These calculated values have been blurred a little, so none is exact

{"compound": "monoclinic gallium oxide", "system": "germanium on the gallium site adjacent to nitrogen on the oxygen site", "method": "approximate HSE06", "remark": "Ge_Ga–N_O(+5) is lower with its parts further apart; Ge_Ga–N_O(+5) may not be converged; the host may rearrange around Ge_Ga–N_O(+3)", "(5+/3+) transition level above the valence band [eV]": 0.23}
{"compound": "monoclinic hafnium oxide", "space_group": "P2_1/c, No. 14", "system": "scandium on the hafnium site adjacent to yttrium on the hafnium site", "method": "approximate HSE06", "remark": "the host may rearrange around Sc_Hf–Y_Hf(+2); the host may rearrange around Sc_Hf–Y_Hf(+1)", "(2+/+) double donor level above the valence band [eV]": -0.78}
{"compound": "alpha-alumina", "space_group": "R-3c, No. 167", "system": "lanthanum on the aluminum site adjacent to magnesium on the aluminum site", "method": "approximate HSE06", "(0/-) acceptor level above the valence band [eV]": 1.77}